Estimates for ideal, clean interfaces

compound	functional	remark	work of separation [J/m²]
monoclinic Nb6C5(11-1) on TiO2(101) (P4_2/mnm)	ML-r2SCAN+rVV10	this method failed a lab check: work of separation	2.11
hexagonal Hf(10-10) on tetragonal AuI(001)	ML-r2SCAN+rVV10	this method failed a lab check: work of separation	1.58
C2/c Pd5B2(100) on Pnma LaRhO3(110)	ML-r2SCAN+rVV10	this method failed a lab check: work of separation	2.39
monoclinic Ni3Sn4(001) on cubic ZrC(100)	ML-r2SCAN+rVV10	-	1.92
hexagonal AuSn(10-11) on rhombohedral BaSiF6(11-20)	ML-r2SCAN+rVV10	this method failed a lab check: work of separation	0.32
Pm-3m SrZrO3(100) on Fm-3m LiCl(100)	ML-r2SCAN+rVV10	-	0.69
I-42d SiO2(110) on P-31m PbSb2O6(10-11)	ML-r2SCAN+rVV10	-	2.07
TaN(10-11) (P-6m2) on B2 TbMg(110)	ML-r2SCAN+rVV10	-	2.89
tetragonal AlInP2(112) [zincblende (110)] on perovskite YScO3(001)	ML-r2SCAN+rVV10	-	1.82
Im-3m Nb(110) on Fd-3m LuRh2(111)	ML-r2SCAN+rVV10	-	5.01
P6/mmm YSi2(10-11) on P-3m1 ZrTe2(0001)	ML-r2SCAN+rVV10	-	0.48
trigonal Ti3O(0001) on MoSi2-type TaNi2(110)	ML-r2SCAN+rVV10	-	4.74
cubic NbC(100) on rock-salt MgO(100)	ML-r2SCAN+rVV10	this method failed a lab check: work of separation	0.63
Co(0001)/IrO2(100) stack	ML-r2SCAN+rVV10	this method has passed no lab check, and failed one on pairs that react	3.2
P6/mmm YB2(10-10) on Pm-3m SrTl(111)	ML-r2SCAN+rVV10	-	2.38
Pnma Cr3C(010) on P42/mnm MgH2(101)	ML-r2SCAN+rVV10	this method failed a lab check: work of separation	2.85